Values estimated by a neural network for known or invented materials (not calculations):

Th(SeO4)(OH)2 (Pc) was studied in ML-DFT-r2SCAN, where its high-frequency dielectric constant ε<sub>∞</sub> equals 3.11.